Estimates, from a fitted model

For each compound: ML-estimated band gap [eV]; ML-estimated melting point [K]; ML-estimated atomic volume [Å³]; ML-estimated maximum zone-centre phonon frequency [cm⁻¹]; ML-estimated rigidity [GPa]
Ce4Se3O3.92S0.08 is 1.61 2000 20.2 448 36.9
SrMn2Rh2C2O10 is 2.34 1400 11.26 1336 47.3
Ga2GePbO6 is 3.62 1300 12.90 871 44.7
Al0.64Ga0.36As is 2.17 1600 22.7 375 43.7
Cs3Ce2Br9 is 3.47 1000 38.0 172 7.6
SiNi2S4 is 1.49 1300 16.51 533 40.5
TbZn3Mn4O12 is 1.65 1700 10.03 675 91
Cs2AgBiBr5.41I0.59 is 2.22 820 36.9 175 8.7
Er2MnSe4 (#227) is 2.11 1700 26.7 219 21.5
Ge0.9P0.1 is 0.81 840 21.5 366 43.6
Ce3O7S is 3.15 2000 14.67 982 44.7
BeTe0.3O0.7 is 2.56 1700 11.72 850 67
Si0.01Ge0.99 is 0.72 1000 22.7 342 50
Na8H12SeO4 is 4.35 640 12.36 2233 14.0
Eu2SnS1.6O2.4 is 1.61 1700 18.68 470 39.0
Bi0.46Sb1.54Se2.52S0.48 is 0.99 860 26.8 258 16.6
NaMnAs0.92Sb0.08 is 0.90 1200 21.4 260 23.4
Na2Ag2SnSe4 is 1.66 910 25.3 244 11.6
P212121 Pr2Te0.75S0.25O6 is 4.05 1900 14.12 885 48.7
P21/c HoBrSO4 is 5.97 1100 16.87 1253 23.9
Mg3Ge4O10(OH)2 is 5.30 1400 10.41 1813 61
Hg3Bi2S1.92Se0.08Cl8 is 3.22 670 26.5 351 10.3
MgSnN1.7P0.3 is 2.29 1400 14.95 805 56
Yb0.6Y3In0.4O6 is 4.38 2400 14.45 663 66